Note: every value here is a machine-learned estimate of the named method's result; none was calculated or measured. Some random noise has been added.

Entry for a substitutional B atom at an interface site in the amorphous HfO2/Si(100) stack (remark: an idealized interface; a learned potential made the glass): ML-estimated DFT (r2SCAN) segregation energy (energy change on moving the dopant from inside the semiconductor to its most stable interface site) = -0.4 eV.
For the Sb_Ge substitutional defect placed at the ZrSi-on-Ge(100) interface (remark: an idealized interface), the interface segregation energy at the ML-estimated DFT (r2SCAN) level of theory is -1.48 eV.
Modelling one Sn atom in place of a host Ge atom at the interface that Ge(100) forms with ZrSi (remark: an idealized interface) with ML-estimated DFT (r2SCAN), one finds that the best-site segregation energy is -0.5 eV.
Estimated interfacial segregation energy for a single B interstitial at the interface of Sr5Si3 on SiGe(100) (remark: an idealized interface) (ML-estimated DFT (r2SCAN)): -2.4 eV.
With exchange and correlation described by ML-estimated DFT (r2SCAN), the segregation energy for interstitial Ta placed at the PdGe-on-Si(111) interface (remark: an idealized interface) is -2.03 eV.
For the interface segregation energy (lowest-energy interface site minus semiconductor bulk site) for Mg on the Ge sublattice at the amorphous AlLaO3/Ge(100) interface (remark: an idealized interface; a learned potential made the glass), the ML-estimated DFT (r2SCAN) value is -1.69 eV.
Property: bulk-to-interface transfer energy (dopant energy at the best interface site minus that in the semiconductor); system: H at an interstitial site at an interface site in the Pt7Cu (relaxed from COD 9017665)/SiGe(110) stack (remark: an idealized interface); ML-estimated DFT (r2SCAN) value: about -1.71 eV.
ML-estimated DFT (r2SCAN) puts the dopant segregation energy (best interface site relative to the semiconductor interior, negative if the interface is preferred) for a substitutional Bi atom at the RuZn3 (relaxed from COD 7007706)/Si(100) interface (remark: an idealized interface) at -0.8 eV.
The ML-estimated DFT (r2SCAN) prediction for the dopant segregation energy of a single C interstitial where amorphous Al2O3 meets Si3Ge(001) (remark: an idealized interface; a learned potential made the glass) is -3.86 eV.
Here the segregation energy (energy change on moving the dopant from inside the semiconductor to its most stable interface site) for S occupying one Si site at the buried interface of amorphous Sc0.9Al0.1O1.5-covered Si(100) (remark: an idealized interface; a learned potential made the glass) is given by ML-estimated DFT (r2SCAN) as about -1.5 eV.
The value we adopt for the ML-estimated DFT (r2SCAN) interface segregation energy (lowest-energy interface site minus semiconductor bulk site) of a single H interstitial at the buried interface of CaSi (CrB type)-covered Si(110) (remark: an idealized interface) is -1.5 eV.
Checked the ML-estimated DFT (r2SCAN) segregation energy (dopant energy at the best interface site minus that inside the semiconductor) for H at an interstitial site at the plane of contact between TiAl (L10) and Si(100) (remark: an idealized interface) and got -1.1 eV.
The short answer is that the ML-estimated DFT (r2SCAN) segregation energy (minimum dopant energy over interface sites minus its energy within the semiconductor) for Ge on the Si sublattice in the interfacial region of ScGe/Si(100) (remark: an idealized interface) is about -0.1 eV.
The entry for the IrO2 (rutile type)/Si(110) interface with substitutional C (remark: an idealized interface) records the ML-estimated DFT (r2SCAN) segregation energy (best interface site versus semiconductor bulk, negative values favour pile-up) as -0.8 eV.
Property: minimum segregation energy (interface minus semiconductor interior, at the most favourable site); system: Mo at an interstitial site where Y meets Ge(100) (remark: an idealized interface); ML-estimated DFT (r2SCAN) value: -2.74 eV.
Using ML-estimated DFT (r2SCAN), we find that the segregation energy (final minus initial energy as the dopant leaves the semiconductor interior for the best interface site) for an interstitial Fe atom where Yb meets Ge(110) (remark: an idealized interface) is -2.5 eV.
Based on ML-estimated DFT (r2SCAN), the energy of segregation (dopant at the optimal interface site minus dopant in the semiconductor) for a single Mg atom replacing Ge at an interface site in the Ti/Ge(110) stack (remark: an idealized interface) is estimated at -1.77 eV.
Using ML-estimated DFT (r2SCAN), we find that the best-site segregation energy for an interstitial Cu atom at an interface site in the Mg (hcp)/Si(110) stack (remark: an idealized interface) is -1.2 eV.
